Rough figures, taken from calculations and perturbed at random

Within approximate HSE06, B on N's site next to Si on B's site in h-BN (P63/mmc) is found to have a binding energy for B_N(-1) + Si_B(0) → B_N–Si_B(-1) of 2.33 eV.
Within approximate HSE06, F at an O site next to Si in place of one La atom in A-La2O3 is found to have a complex binding energy, F_O(+1) + Si_La(-1) → F_O–Si_La(0) of 0.91 eV.
Within approximate HSE06, substitutional Nb on the Hf sublattice next to an O_i interstitial in monoclinic HfO2 is found to have a binding energy (positive if they attract) (Nb_Hf(0) + O_i(-2) → Nb_Hf–O_i(-2)) of 0.27 eV.
Within approximate HSE06, a complex of an extra H atom between lattice sites and O substituting for Se at nearest-neighbour separation in 2H-WSe2 is found to have a binding energy of the complex formed via O_Se(0) + H_i(0) + e⁻ → O_Se–H_i(-1) of 0.46 eV.
The N_O-V_O complex in HfZrO4 (Pc) (an ordered alloy) was studied in approximate HSE06 (remark: a level of N_O–v_O may be missing), where its binding energy of the complex formed via N_O(-1) + v_O(-2) → N_O–v_O(-3) equals -0.21 eV.
The first-neighbour pair formed by the V_Zn defect and F occupying one O site in wurtzite ZnO was studied in approximate HSE06, where its binding energy with pair and constituents neutral equals 2.98 eV.
Within approximate HSE06, the nearest-neighbour pair of the C-on-O substitution and a single F atom replacing O in α-Al2O3 is found to have a binding energy (positive if they attract) (between neutral defects) of 5 eV.
Within approximate HSE06, Sb on Si's site next to interstitial F in diamond cubic Si is found to have a binding energy when E_F lies at mid-gap of 0.43 eV.
Within approximate HSE06, a F atom occupying an O site next to a H atom at an interstitial site in hafnon, HfSiO4 (remark: some electrons of F_O–H_i(-4) may be the host's own; the host may rearrange around F_O(-1)) is found to have a binding energy (positive if they attract) (F_O(-1) + H_i(-1) + 2 e⁻ → F_O–H_i(-4)) of 0.19 eV.
Within approximate HSE06, the Nb_Zr-V_O complex in monoclinic ZrO2 (P21/c) is found to have an equilibrium binding energy at the conduction band's bottom of 0.04 eV.
Within approximate HSE06, a single Ga atom replacing Si adjacent to one Zr atom in place of a host Si atom in α-quartz SiO2 (P3221) (remark: the host may rearrange around Ga_Si–Zr_Si(+1)) is found to have a binding energy (positive if they attract) (Ga_Si(+1) + Zr_Si(0) → Ga_Si–Zr_Si(+1)) of 0.21 eV.
Within approximate HSE06, Mn substituting for Ga and Al substituting for Ga on neighbouring sites in wurtzite GaN is found to have a binding energy of the pair in charge state +2 of -0.32 eV.
A nearest-neighbor pair of substitutional N on the O sublattice and Ga substituting for Mg in rock-salt MgO was studied in approximate HSE06, where its binding energy of the complex formed via Ga_Mg(-1) + N_O(-1) → Ga_Mg–N_O(-2) equals 0.1 eV.
The nearest-neighbour configuration of N on the C sublattice and Be at a site normally held by Si in 4H-SiC was studied in approximate HSE06, where its binding energy (Fermi level at the conduction band's bottom) equals 1.93 eV.
The nearest-neighbour configuration of the Ge_Si substitutional defect and the Ti-on-Si substitution in β-Si3N4 (P63/m) was studied in approximate HSE06, where its binding energy (positive if they attract) (Ge_Si(0) + Ti_Si(0) → Ge_Si–Ti_Si(0)) equals -0.23 eV.
A complex of Ag substituting for Zn and the Cl-on-S substitution at nearest-neighbour separation in zinc-blende ZnS (F-43m) was studied in approximate HSE06, where its fixed-charge binding energy for Ag_Zn(-1) + Cl_S(+1) → Ag_Zn–Cl_S(0) equals 0.99 eV.
Within approximate HSE06, the Si_Ga-O_i complex in beta-Ga2O3 (C2/m) is found to have a binding energy of the pair in charge state +1 of 0.1 eV.
Within approximate HSE06, the Li_Zn-V_Ga complex in crystalline InGaZnO4, with Ga and Zn ordered in rows (remark: the host may rearrange around Li_Zn–v_Ga(-1); Li_Zn–v_Ga can rearrange into a lower defect; the host may rearrange around v_Ga(0); v_Ga can rearrange into a lower defect) is found to have an energy gain upon Li_Zn(-1) + v_Ga(0) → Li_Zn–v_Ga(-1) of 0.33 eV.
The B-on-Ge substitution in the first coordination shell of a single B atom replacing Ge in diamond-cubic Ge was studied in approximate HSE06, where its binding energy for E_F pinned at mid-gap equals -0.61 eV.
Within approximate HSE06, N on Te's site next to interstitial H in zinc-blende ZnTe is found to have a stabilization energy of the pair in N_Te(-1) + H_i(+1) → N_Te–H_i(0) of 2.15 eV.
The Hf-on-Ge substitution adjacent to the Ge monovacancy in quartz-type GeO2 was studied in approximate HSE06 (remark: the host may rearrange around Hf_Ge–v_Ge(+1); v_Ge can rearrange into a lower defect), where its pair binding energy at total charge +1 equals 2.25 eV.
Within approximate HSE06, Sr at a La site next to the Al vacancy in rhombohedral LaAlO3 (remark: the host may rearrange around Sr_La–v_Al(+1); a lower state of Sr_La–v_Al(+1) may be missing; the host may rearrange around v_Al(+2); a lower state of v_Al(+2) may be missing) is found to have a binding energy (attraction positive) for Sr_La(-1) + v_Al(+2) → Sr_La–v_Al(+1) of 1.24 eV.
The 1NN complex of the Zn_Ga substitutional defect with the Ga vacancy in zinc-blende GaAs (F-43m) was studied in approximate HSE06 (remark: Zn_Ga–v_Ga can rearrange into a lower defect; v_Ga can rearrange into a lower defect), where its fixed-charge binding energy (q = -2) equals -0.22 eV.
The V_Ga defect adjacent to the Zn-on-Ga substitution in zinc-blende GaSb was studied in approximate HSE06, where its Fermi-level-dependent binding energy at mid-gap equals -0.39 eV.
Na on the Ca sublattice and substitutional La on the Ca site side by side in CaF2 (Fm-3m) was studied in approximate HSE06 (remark: the host may rearrange around La_Ca–Na_Ca(-2); the host may rearrange around La_Ca(-2); some electrons of La_Ca(-2) may be the host's own; a lower state of La_Ca(-2) may be missing), where its binding energy (Fermi level at the conduction band's bottom) equals -0.61 eV.
A complex of Mo occupying one In site and the In monovacancy at nearest-neighbour separation in bixbyite In2O3 was studied in approximate HSE06 (remark: the host may rearrange around Mo_In–v_In(+3)), where its binding energy of the +3 complex equals 1.02 eV.